{"compound": "Be2WFe", "space_group": "Pmma, No. 51", "method": "ML-r2SCAN", "Im ε_inter at ħω = 3 eV": 16.7}